Estimated by a model fitted to DFT

trigonal Ta₂C(0001)/orthorhombic Cr₃C₂(001) interface / surrogate r²SCAN+rVV10 / work of separation 5.4 J/m²
monoclinic Ni₃Sn₄(100)/C15 HfMo₂(100) interface / surrogate r²SCAN+rVV10 / work of separation 4 J/m²
Fm-3m Ir(111) on Imm2 SrSi6N8(100) / surrogate r²SCAN+rVV10 (remark: this method failed a lab check: work of separation) / work of separation 2.7 J/m²
γ′-Cu₃Al(021)/orthorhombic Ca₃VN₃(010) interface / surrogate r²SCAN+rVV10 (remark: this method failed a lab check: work of separation) / work of separation 1.4 J/m²
Pm-3m HoMg(110) on Pm-3m ScRh3(100) / surrogate r²SCAN+rVV10 / work of separation 4.2 J/m²
cubic Pd₃Sn(110)/cubic Si(100) interface / surrogate r²SCAN+rVV10 (remark: this method failed a lab check: work of separation) / work of separation 3.6 J/m²
Fd-3m HfMo2(111) on Fd-3m YIr2(111) / surrogate r²SCAN+rVV10 / work of separation 6.2 J/m²
B2 ErMg(110)/CrB-type NiB(111) interface / surrogate r²SCAN+rVV10 / work of separation 3.4 J/m²
P42/nmc Nb4O5(100) on Fm-3m LaMg3(110) / surrogate r²SCAN+rVV10 / work of separation 2.4 J/m²
C2/m As2Te3(001) on Pmc21 AlGaN2(100) [wurtzite (11-20)] / surrogate r²SCAN+rVV10 / work of separation 0.7 J/m²
Ir(111) on top of BeAl₂O₄(101) / surrogate r²SCAN+rVV10 (remark: this method failed a lab check: a work of adhesion's change between two substrates) / work of separation 1.3 J/m²
I-42d CuBS2(110) on I-42d AgGaSe2(110) / surrogate r²SCAN+rVV10 / work of separation 0.4 J/m²
C2/m Ga2O3(100) on C2/m SrBi2O4(100) / surrogate r²SCAN+rVV10 / work of separation 0.4 J/m²
orthorhombic Ni₃B(010)/hexagonal MoSe₂(0001) interface / surrogate r²SCAN+rVV10 (remark: this method failed a lab check: work of separation) / work of separation 1.5 J/m²
Fm-3m ScSb(100) on P-3m1 MgAl2C2(0001) / surrogate r²SCAN+rVV10 (remark: this method failed a lab check: work of separation) / work of separation 1 J/m²
bcc Na(111)/orthorhombic YAlO₃(110) interface / surrogate r²SCAN+rVV10 (remark: this method failed a lab check: work of separation) / work of separation 0.8 J/m²
orthorhombic NiGe(101)/tetragonal BaTe₃(100) interface / surrogate r²SCAN+rVV10 (remark: this method failed a lab check: work of separation) / work of separation 1.3 J/m²
I-4 Ni3P(100) on R-3m CuGaO2(01-12) / surrogate r²SCAN+rVV10 (remark: this method failed a lab check: work of separation) / work of separation 1.4 J/m²
TiAl(101) on BeO(11−20) (wurtzite structure) / surrogate r²SCAN+rVV10 (remark: this method failed a lab check: a work of adhesion's change between two substrates) / work of separation 0.9 J/m²
tetragonal CaMoO₄(001)/tetragonal WO₃(001) interface / surrogate r²SCAN+rVV10 / work of separation 0.5 J/m²
tetragonal CuAl₂(211)/monoclinic MoO₂(010) interface / surrogate r²SCAN+rVV10 / work of separation 1.8 J/m²
Fm-3m Co2FeAl(110) on I4mm Pb2ZrTiO6(100) [perovskite (110)] / surrogate r²SCAN+rVV10 (remark: this method failed a lab check: work of separation) / work of separation 1.8 J/m²
V(110) on top of Y₂Si₂O₇(110) / surrogate r²SCAN+rVV10 (remark: this method failed a lab check: a work of adhesion's change between two substrates) / work of separation 1.6 J/m²
γ′-Cu₃Al(100)/orthorhombic V₂MoO₈(010) interface / surrogate r²SCAN+rVV10 (remark: this method failed a lab check: work of separation) / work of separation 1.8 J/m²